Calculated results with some random noise added

* ferroelectric orthorhombic HfO2, nearest-neighbor pair of Ti replacing a Hf atom and a Si atom occupying a Hf site: approximate HSE06 ε(-2/-3) referenced to the valence band edge 5.42 eV
* 4H-SiC in P63mc, Al on Si's site next to vanadium (V, which isn't a vacancy) on Si's site: approximate HSE06 double acceptor level (−/2−) above Ev 2.8 eV
* theta-Al2O3, N_O-H_i complex: approximate HSE06 binding energy (positive if they attract) (N_O(+1) + H_i(+1) → N_O–H_i(+2)) -0.36 eV